Machine-learned estimates follow: all values approximate what the named method would give, and none is a calculation or measurement. Some random noise has been added.

The surrogate r2SCAN+rVV10 number for the work of separation of the Pt(111)/B-ended ReB2(0001) (rhenium diboride structure) stack with H impurities at 9.8e14 cm⁻² between the layers (remark: this method has passed no lab check, and failed one on pairs that react) is 2.73 J/m2.
The segregation energy (final minus initial energy as the dopant leaves the semiconductor interior for the best interface site) that surrogate r2SCAN assigns to Li on Ge(001) with Sb at a site normally held by Ge at the interface (remark: an idealized interface) is -1.3 eV.
If you need the interfacial work of separation (both surfaces relaxed, impurity retained by the one that binds it more strongly) for the Ta(110)/rock salt-type TiN(001) stack with a sheet density of 2.2e14 S atoms per cm² between the layers (remark: not checked against measurements), surrogate r2SCAN gives about 0.7 J/m2.
For reference, the surrogate r2SCAN+rVV10 interfacial work of separation for Pd(001) deposited over B impurities at 4.1e14 cm⁻² on rutile-type RuO2(110) (remark: this method has passed no lab check, and failed one on pairs that react) is about 1.96 J/m2.
Based on surrogate HSE06, the overall cluster binding energy (all species neutral, positive when more stable than the fully separated parts) for the In2SV complex in Ge (Fd-3m) is estimated at 4.2 eV.
We report the surrogate HSE06 neutral complex binding energy for the defect formed when a single As vacancy captures interstitial Fe in InGaAs2 (P-4m2) as 1.7 eV.
The surrogate r2SCAN data give the impurity-modified work of separation for TiN(001) bonded to PtSi(011) (MnP structure) with N at an areal density of 11.1 nm^-2 in between (remark: not checked against measurements) as 0.17 J/m².
Here the interstitial-to-cluster binding energy for the Ag_i defect added to the vacancy-centred S4V cluster in germanium (remark: all defects neutral) is given by surrogate HSE06 as 2.0 eV.
Question: For the Bi-on-Se substitution with one C atom in place of a host Se atom as its nearest neighbour in bulk 2H-WSe2, what is the binding energy (neutral pair relative to its separate neutral parts, positive if bound) in surrogate HSE06? Answer: 0.61 eV.
If you need the relaxed work of separation (impurity left on the energetically preferred surface) for Ru(0001) on MgGa2O4(001) (spinel structure) with F impurities at 1.3e15 cm⁻² between them (remark: this method failed a lab check: a work of adhesion's change between two substrates), surrogate r2SCAN+rVV10 gives 0.5 J/m2.
For the Os(0001)/Ga2O3(100) (β-gallia structure) junction incorporating 14.2 atoms of Si per square nanometre (remark: not checked against measurements), the work of separation (relaxed, with the impurity staying on whichever surface gives the lower energy) expected from surrogate r2SCAN is 0.03 J/m2.
